Approximate values from a learned model for known or invented materials (not calculations)

ML-r²SCAN with HSE06 band edges gives the Ta₂AlC–ZnO(000-1) interface (remark: this method failed a lab check) a Schottky barrier height for electrons of 0.06 eV.
ML-r²SCAN with HSE06 band edges gives the Mo₃Si–CdTe(110) interface (remark: this method failed a lab check) a Schottky barrier height for electrons of 0.05 eV.
ML-r²SCAN with HSE06 band edges gives the Rh₂Sb–Ge(110) interface (remark: this method failed a lab check) a Schottky barrier height for electrons of 0.62 eV.
ML-r²SCAN with HSE06 band edges gives the Ir₂Si–AlGaN₂(10-10) interface (remark: this method failed a lab check) a Schottky barrier height for electrons of 1.80 eV.
ML-r²SCAN with HSE06 band edges predicts that the AuPb₂–AlGaN₂(0001) interface (remark: this method failed a lab check) has a Schottky barrier height for electrons of 1.42 eV.
ML-r²SCAN with HSE06 band edges predicts that the Os–H-terminated diamond(110) interface (remark: this method failed a lab check) has a Schottky barrier height for electrons of 4.91 eV.
ML-r²SCAN with HSE06 band edges predicts that the VPd₃–4H-SiC(0001) interface (remark: this method failed a lab check) has a Schottky barrier height for electrons of 1.63 eV.
ML-r²SCAN with HSE06 band edges gives the Ti₃Ga–Si(111) interface (remark: this method failed a lab check) a Schottky barrier height for electrons of 0.30 eV.
ML-r²SCAN with HSE06 band edges gives TiCo2 on SiGe(110) (remark: this method failed a lab check) a Schottky barrier height for electrons of 0.59 eV.
ML-r²SCAN with HSE06 band edges predicts that the BeCo–In₂AsP(001) interface (remark: this method failed a lab check) has a Schottky barrier height for electrons of -0.05 eV.
ML-r²SCAN with HSE06 band edges gives the NiSi₂–GaN(10-10) interface (remark: this method failed a lab check) a Schottky barrier height for electrons of 0.72 eV.
ML-r²SCAN with HSE06 band edges gives TiRh3 on 4H-SiC(0001) (remark: this method failed a lab check) a Schottky barrier height for electrons of 1.55 eV.
ML-r²SCAN with HSE06 band edges gives the Au₂Bi–Si(001) interface (remark: this method failed a lab check) a Schottky barrier height for electrons of 0.64 eV.
ML-r²SCAN with HSE06 band edges predicts that the YZn₃–4H-SiC(0001) interface (remark: this method failed a lab check) has a Schottky barrier height for electrons of 1.25 eV.
ML-r²SCAN with HSE06 band edges predicts that the Ti₂N–GaN(000-1) interface (remark: this method failed a lab check) has a Schottky barrier height for electrons of 0.76 eV.
ML-r²SCAN with HSE06 band edges predicts that the NiP₃–InGaP₂(001) interface (remark: this method failed a lab check) has a Schottky barrier height for electrons of 0.85 eV.